Q: What does ML-DFT (r2SCAN) give for PrEr₃Sb₄ in No. 194?
A: The phonon-limited resistivity at 300 K is 32.7 μΩ cm.

Q: What does ML-DFT (r2SCAN) give for La₂MgGe₂N₂ in No. 11?
A: The phonon-limited resistivity at 300 K is 56 μΩ cm.

Task: estimate the ML-DFT (r2SCAN) result for NdCoGe2 in Cmcm.
Answer: phonon-limited resistivity at 300 K 31.0 μΩ cm

Task: estimate the ML-DFT (r2SCAN) result for YZnCu₄ in No. 216.
Answer: phonon-limited resistivity at 300 K 19.0 μΩ cm

Task: estimate the ML-DFT (r2SCAN) result for AlGe₂Se₆ in No. 6.
Answer: phonon-limited resistivity at 300 K 81 μΩ cm

Task: estimate the ML-DFT (r2SCAN) result for Sc₄Rh₃Al₁₆ in No. 194.
Answer: phonon-limited resistivity at 300 K 38.0 μΩ cm

Q: What does ML-DFT-PBEsol give for Ti₆Fe₃Co₂Ge in No. 71?
A: The phonon-limited resistivity at 300 K is 27.3 μΩ cm.

Q: What does ML-DFT (r2SCAN) give for ZrPd₃ in No. 194?
A: The phonon-limited resistivity at 300 K is 15.4 μΩ cm.

Task: estimate the ML-DFT (r2SCAN) result for CaRhPtGe₂ in No. 119.
Answer: phonon-limited resistivity at 300 K 26.9 μΩ cm

Task: estimate the ML-DFT-PBEsol result for SrEuFe2H6 in Fm-3m.
Answer: phonon-limited resistivity at 300 K 21.9 μΩ cm

Task: estimate the ML-PBEsol + spin-orbit coupling result for Zr₃Ti₂Si₃ in No. 129.
Answer: phonon-limited resistivity at 300 K 50 μΩ cm

Q: What does ML-DFT (r2SCAN) give for OAlSi in No. 153?
A: The phonon-limited resistivity at 300 K is 31.8 μΩ cm.